Neither calculated nor measured, every value below is a machine-learned model's estimate of what the named method would find. Some random noise has been added.

The ML-estimated HSE06 hybrid DFT result for the complex binding energy (neutral pair from neutral constituents, > 0 is attractive) of F on Ge's site next to Mg on Ge's site in diamond-cubic Ge (Fd-3m) is 2.8 eV.
As for a vanadium interstitial adjacent to substitutional Zn in Si (silicon), the pairing energy (neutral defects, positive means attraction) with ML-estimated HSE06 hybrid DFT comes out at about 2.2 eV.
The complex binding energy (energy released on pairing) for neutral pair from neutral constituents obtained with ML-estimated HSE06 hybrid DFT for interstitial tantalum neighboring substitutional barium in diamond cubic Si (Fd-3m, cubic) is about 3.0 eV.
For reference, the ML-estimated HSE06 hybrid DFT binding energy (positive if they attract) (between neutral defects) for the S-Zn pair (S_Si–Zn_i) in zinc blende SiGe (#216, modeled as an ordered alloy) is about 1.93 eV.
